Values estimated by a neural network for real and hypothetical materials (not first-principles results):

Calculations on Ti2Cu3Al in P6_3/mmc with ML-DFT (r2SCAN) yield a vibrational free energy (200 K) of 20 meV/atom. Calculations on Y3Au3Sb4 in I-43d with ML-DFT (r2SCAN) yield a vibrational free energy (200 K) of -15 meV/atom. Calculations on AlOF in Pnma with ML-r2SCAN+rVV10 yield a vibrational free energy (200 K) of 77 meV/atom. Calculations on Ga2SeTe2 in I4_1md with ML-r2SCAN+rVV10 yield a vibrational free energy (200 K) of -10 meV/atom.